Surrogate-model predictions

According to estimated r²SCAN+rVV10, Pt<sub>2</sub>B (0001) [P6<sub>3</sub>/mmc]/Ni (110) [Fm-3m] has an interface separation energy of 3.99 J/m2.

At the estimated r²SCAN+rVV10 level, Ba<sub>4</sub>As<sub>2</sub>O (001) [I4/mmm]/K<sub>2</sub>SnCl<sub>6</sub> (100) [Fm-3m] shows an interface separation energy of 0.42 J/m2.

According to estimated r²SCAN+rVV10, F-43m BP(110) on F-43m AgI(110) has an interface separation energy of 0.62 J/m2.

At the estimated r²SCAN+rVV10 level, Li<sub>2</sub>PdO<sub>2</sub> (001) [Immm]/SrS (100) [Fm-3m] shows an interface separation energy of 0.48 J/m2.

At the estimated r²SCAN+rVV10 level, Pnma Ni3B(010) on P4bm Ba2TiSi2O8(100) (remark: this method failed a lab check: work of separation) shows an interface separation energy of 1.22 J/m2.

At the estimated r²SCAN+rVV10 level, Hf (10-10) [P6<sub>3</sub>/mmc]/OsP<sub>2</sub> (010) [Pnnm] (remark: this method failed a lab check: work of separation) shows an interface separation energy of 3.81 J/m2.

At the estimated r²SCAN+rVV10 level, SnF<sub>4</sub> (001) [I4/mmm]/MgBe<sub>2</sub>N<sub>2</sub> (10-11) [P-3m1] shows an interface separation energy of 0.76 J/m2.

At the estimated r²SCAN+rVV10 level, YPd<sub>3</sub> (111) [Pm-3m]/Ti<sub>3</sub>AlC (100) [Pm-3m] shows an interface separation energy of 3.08 J/m2.

At the estimated r²SCAN+rVV10 level, PtSi (100) [Pnma]/LiO (0001) [P6<sub>3</sub>/mmc] (remark: this method failed a lab check: work of separation) shows an interface separation energy of 2 J/m2.

At the estimated r²SCAN+rVV10 level, Ta<sub>3</sub>AlC<sub>2</sub> (0001) [P6<sub>3</sub>/mmc]/TmTl (110) [Pm-3m] shows an interface separation energy of 3.17 J/m2.

At the estimated r²SCAN+rVV10 level, Hf<sub>3</sub>Te<sub>2</sub> (001) [I4/mmm]/ZrIr<sub>3</sub> (100) [Pm-3m] shows an interface separation energy of 1.75 J/m2.

According to estimated r²SCAN+rVV10, MgGeN<sub>2</sub> (010) [Pna2<sub>1</sub>]/InF<sub>3</sub> (01-12) [R-3c] has an interface separation energy of 2.13 J/m2.

According to estimated r²SCAN+rVV10, BaF<sub>2</sub> (110) [Fm-3m]/SnSb<sub>2</sub>Te<sub>4</sub> (0001) [R-3m] has an interface separation energy of 0.2 J/m2.

At the estimated r²SCAN+rVV10 level, I4/mmm Ca4Bi2O(001) on Pca21 ZrO2(100) shows an interface separation energy of 0.85 J/m2.

According to estimated r²SCAN+rVV10, LaRu<sub>2</sub> (111) [Fd-3m]/AlP (110) [F-43m] (remark: this method failed a lab check: work of separation) has an interface separation energy of 1.81 J/m2.

At the estimated r²SCAN+rVV10 level, Pm-3m MgAg(110) on I-43d Cu15Si4(100) shows an interface separation energy of 2.44 J/m2.

According to estimated r²SCAN+rVV10, Co<sub>2</sub>Si (101) [Pnma]/FePd (101) [P4/mmm] has an interface separation energy of 4.02 J/m2.

At the estimated r²SCAN+rVV10 level, In (101) [I4/mmm]/Ni<sub>2</sub>B (101) [I4/mcm] shows an interface separation energy of 2.67 J/m2.

At the estimated r²SCAN+rVV10 level, Ti<sub>2</sub>C (111) [Fd-3m]/SiC (100) [F-43m] (remark: this method failed a lab check: work of separation) shows an interface separation energy of 6.48 J/m2.

At the estimated r²SCAN+rVV10 level, CuMnAs (001) [P4/nmm]/YTaO<sub>4</sub> (001) [P2/c] (remark: this method failed a lab check: work of separation) shows an interface separation energy of 1.39 J/m2.

According to estimated r²SCAN+rVV10, Ti<sub>6</sub>Ge<sub>5</sub> (010) [Ibam]/LaCuO<sub>3</sub> (01-12) [R-3c] has an interface separation energy of 5.79 J/m2.

According to estimated r²SCAN+rVV10, Fm-3m TbAs(100) on P-6m2 TaN(10-10) has an interface separation energy of 1.3 J/m2.

At the estimated r²SCAN+rVV10 level, V<sub>3</sub>Sb (111) [Pm-3n]/RbDyS<sub>2</sub> (0001) [R-3m] (remark: this method failed a lab check: work of separation) shows an interface separation energy of 0.37 J/m2.

At the estimated r²SCAN+rVV10 level, Na (110) [Im-3m]/MgB<sub>2</sub> (10-11) [P6/mmm] shows an interface separation energy of 1 J/m2.

According to estimated r²SCAN+rVV10, CoSi<sub>2</sub> (111) [Fm-3m]/TiSb<sub>2</sub> (112) [I4/mcm] has an interface separation energy of 1.84 J/m2.

According to estimated r²SCAN+rVV10, ZrO<sub>2</sub> (110) [P2<sub>1</sub>/c]/FeSi (100) [P2<sub>1</sub>3] has an interface separation energy of 1.56 J/m2.

At the estimated r²SCAN+rVV10 level, MgPd (111) [Pm-3m]/TiGa<sub>3</sub> (001) [I4/mmm] shows an interface separation energy of 2.79 J/m2.

According to estimated r²SCAN+rVV10, PrPt<sub>2</sub> (110) [Fd-3m]/NdRhO<sub>3</sub> (100) [Pnma] (remark: this method failed a lab check: work of separation) has an interface separation energy of 3.54 J/m2.

According to estimated r²SCAN+rVV10, the Re (0001)–W5Si3-type W<sub>5</sub>Si<sub>3</sub> (101) interface (remark: this method has passed no lab check, and failed one on pairs that react) has a work of interfacial separation per unit area of 5.04 J/m2.

At the estimated r²SCAN+rVV10 level, rhombohedral CuInO₂(01-12) grown on cubic Tl₂PtCl₆(111) shows an interface separation energy of 0.72 J/m2.

According to estimated r²SCAN+rVV10, the Ni (001)–sinoite-type Si<sub>2</sub>N<sub>2</sub>O (010) interface (remark: this method failed its lab check) has a work of interfacial separation per unit area of 2.63 J/m2.

According to estimated r²SCAN+rVV10, P63/mmc Nb4AlC3(0001) on P-3m1 SnSe2(0001) (remark: this method failed a lab check: work of separation) has an interface separation energy of 3.49 J/m2.